Values estimated by a neural network for materials that may not exist

ML-optB86b-vdW run on Pt3SBr2O2F4 (C2/c) finished: estimated band gap = 0.84 eV